- β-(AlxIn1−x)2O3 (x = 0.75)/β-(AlxGa1−x)2O3 (x = 0.25) interface on a (010) β-Al0.25Ga1.75O3 substrate: an ML model of a dielectric-dependent hybrid + SOC (remark: this method failed a lab check) E_c(second layer) - E_c(first layer) -0.29 eV
- β-Al0.75In0.5Ga0.75O3/β-Al0.75Ga1.25O3 on β-Al0.25Ga1.75O3(010): an ML model of a dielectric-dependent hybrid + SOC (remark: this method failed a lab check) E_c(second layer) - E_c(first layer) 0.87 eV
- BaZrO3/KTa0.5Nb0.5O3 on SrZr0.75Sn0.25O3(001): an ML model of a dielectric-dependent hybrid + SOC (remark: this method failed a lab check) E_c(second layer) - E_c(first layer) -1.73 eV
- SrZrxSn1−xO3 (x = 0.75)/NaSbO3 interface on a (001) PrScO3 substrate: an ML model of a dielectric-dependent hybrid + SOC (remark: this method failed a lab check) E_c(second layer) - E_c(first layer) -3.59 eV
- AgTaxNb1−xO3 (x = 0.25)/KTaxSb1−xO3 (x = 0.75) interface on a (001) KNbO3 substrate: an ML model of a dielectric-dependent hybrid + SOC (remark: this method failed a lab check) E_c(second layer) - E_c(first layer) 0.69 eV
- BaxPb1−xSnO3 (x = 0.5)/Ca0.5Pb0.5Hf0.5Ti0.5O3 interface on a (001) GdScO3 substrate: an ML model of a dielectric-dependent hybrid + SOC (remark: this method failed a lab check) E_c(second layer) - E_c(first layer) 1.11 eV
- Ba0.5Pb0.5Zr0.25Hf0.75O3/KTaxSb1−xO3 (x = 0.5) interface on a (001) KTaO3 substrate: an ML model of a dielectric-dependent hybrid + SOC (remark: this method failed a lab check) E_c(second layer) - E_c(first layer) 0.00 eV
- KTaxNb1−xO3 (x = 0.75)/LaxBi1−xScO3 (x = 0.5) interface on a (001) LaLuO3 substrate: an ML model of a dielectric-dependent hybrid + SOC (remark: this method failed a lab check) E_c(second layer) - E_c(first layer) 1.11 eV